Estimates for ideal, clean interfaces

film of rhodium silicide (110) (P213) on scandium digermanide (010) (Cmcm) / estimated r2SCAN+rVV10 / work of separation: 2.51 J/m²
film of cobalt aluminide (110) (Pm-3m) on V3B4(001) (Immm) / estimated r2SCAN+rVV10 / work of separation: 4.3 J/m²
R-3m KLaTe2(10-14) on Pmn21 AgCd2GaS4(100) / estimated r2SCAN+rVV10 / work of separation: 0.88 J/m²
film of YRh2(111) (Fd-3m) on sodium(110) (Im-3m) / estimated r2SCAN+rVV10 / work of separation: 1.35 J/m²
tin(100)/lithium chloride (110) interface / estimated r2SCAN+rVV10 (remark: this method failed a lab check: a work of adhesion's change between two substrates) / work of separation: 0.3 J/m²
C2/c BiVO4(11-1) on Pnma SrIn2O4(001) / estimated r2SCAN+rVV10 / work of separation: 0.95 J/m²
film of tantalum diboride (10-11) (P6/mmm) on zirconia(110) (Pca21) / estimated r2SCAN+rVV10 (remark: this method failed a lab check: work of separation) / work of separation: 1.55 J/m²
film of platinum diselenide (0001) (P-3m1) on cobalt monosilicide (111) (P213) / estimated r2SCAN+rVV10 / work of separation: 2.23 J/m²
R-3m KLuS2(10-14) on F-43m ZnSe(110) / estimated r2SCAN+rVV10 / work of separation: 0.56 J/m²
film of gadolinium aluminate (100) (Pnma) on indium arsenide (110) (F-43m) / estimated r2SCAN+rVV10 / work of separation: 0.5 J/m²
film of bismuth(01-15) (R-3m) on tantalum arsenide (103) (I41md) / estimated r2SCAN+rVV10 / work of separation: 0.79 J/m²
film of LaPb3(100) (Pm-3m) on Cs2P3(001) (Fmmm) / estimated r2SCAN+rVV10 (remark: this method failed a lab check: work of separation) / work of separation: 0.36 J/m²
film of titanium disilicide (001) (Fddd) on gold(100) (Fm-3m) / estimated r2SCAN+rVV10 / work of separation: 2.86 J/m²
film of magnesium(10-10) (P63/mmc) on nickel ditelluride (0001) (P-3m1) / estimated r2SCAN+rVV10 / work of separation: 1.09 J/m²
Fd-3m YPt2(110) on Fm-3m PbTe(100) / estimated r2SCAN+rVV10 (remark: this method failed a lab check: work of separation) / work of separation: 1.41 J/m²
copper(001)/dititanium nitride (101) interface / estimated r2SCAN+rVV10 (remark: this method has passed no lab check, and failed one on pairs that react) / work of separation: 2.82 J/m²